| compound | symmetry | case | method | remark | ionization potential (IP) [eV] |
|---|---|---|---|---|---|
| double perovskite WNiHoNaO6 (100) surface | - | from the bulk band edges | ML-HSE06 | 4f levels left out | 7.18 |
| Pr4MoW3Cl4O16 | C2/c | (110) surface, from the bulk band edges | ML-r²SCAN | 4f levels left out | 7.97 |
| rubidium strontium plutonium oxide Rb4SrPu3O12 | Im-3m | (321) facet, from the bulk band edges | ML-r2SCAN+U | - | 4.33 |
| silver copper aluminum sulfide AgCuAl2S4 | I-42m | (001) facet, from the bulk band edges | ML-r²SCAN | - | 4.67 |
| InAl2P3 | Cc | (010) surface, from the bulk band edges | ML-r2SCAN+rVV10 | - | 5.76 |
| MgSr(CO3)2 | Immm | (100) surface, from the bulk band edges | ML-r²SCAN | - | 6.84 |
| ordered Ca0.5Ba0.5SiO3 (010) surface | C2/c | from the bulk band edges | ML-r²SCAN | - | 6.41 |
| gold vanadium selenide AuVSe2 | P63/mmc | (10-12) facet, from the bulk band edges | ML-HSE06 | - | 5.54 |
| TlPrSe2O8 | P4/nnc | (100) surface, from the bulk band edges | ML-HSE06 | 4f levels left out | 8.81 |
| strontium orthotitanate (011) surface | P21/c | from the bulk band edges | ML-HSE06 | - | 6.44 |
| C16H32In2N4 (120) surface | P-1 | from the bulk band edges | ML-r²SCAN | - | 5.03 |
| B2S3 | R-3c | (0001) surface, from the bulk band edges | ML-HSE06 | - | 6.70 |
| SnCs9P3Se12S3 (100) surface | I-43m | from the bulk band edges | ML-r²SCAN | - | 4.31 |
| strontium ruthenium oxide SrRu2O6 | P-31m | (11-20) facet, from the bulk band edges | ML-r²SCAN | - | 6.03 |
| strontium molybdenum oxide Sr3Mo2O9 | R-3c | (10-14) facet, from the bulk band edges | ML-HSE06 | - | 7.55 |
| takedaite (calcium orthoborate) | - | (10-11) facet, from the bulk band edges | ML-r²SCAN | - | 5.01 |
| manganese cadmium oxide MnCdO3 | R-3 | (10-11) facet, from the bulk band edges | ML-HSE06 | - | 7.38 |
| AlBe2O2N (0001) surface | P3m1 | from the bulk band edges | ML-HSE06 | - | 6.65 |
| ZrCu2SiS4 (120) surface | Pmn21 | from the bulk band edges | ML-r²SCAN | - | 4.94 |
| sodium molybdate (101) surface | Pnma | from the bulk band edges | ML-r²SCAN | - | 6.75 |
| rubidium manganese bromide (110) surface | Fm-3m | from the bulk band edges | ML-HSE06 | - | 7.29 |
| copper tungsten oxide Cu2WO5 | C2/m | (10-1) facet, from the bulk band edges | ML-r²SCAN | - | 6.63 |
| Hf3SiO8 (-112) surface | P-1 | from the bulk band edges | ML-r²SCAN | - | 7.56 |
| potassium hexafluorouranate(IV) | Cmcm | (010) facet, from the bulk band edges | ML-HSE06 | - | 5.29 |
| TiHf2Si2Ge4N12 (021) surface | Cm | from the bulk band edges | ML-HSE06 | - | 6.40 |
| Na2KPS4 (101) surface | P-421c | from the bulk band edges | ML-HSE06 | - | 4.86 |
| GeB4S7 (100) surface | Pmn21 | from the bulk band edges | ML-HSE06 | - | 6.03 |
| ZrO5Te (001) surface | Pnma | from the bulk band edges | ML-r²SCAN | - | 7.67 |
| francium potassium bismuth fluoride Fr2KBiF6 | Fm-3m | (111) facet, from the bulk band edges | ML-HSE06 | - | 5.42 |
| MgZn2O3 | Immm | (121) surface, from the bulk band edges | ML-HSE06 | - | 5.96 |
| iron cobalt palladium oxide Fe2Co3Pd5O10 | P212121 | (120) facet, from the bulk band edges | ML-r²SCAN | - | 4.99 |
| CaFe2As2O10H2 (11-1) surface | C2/m | from the bulk band edges | ML-r2SCAN+U | - | 7.59 |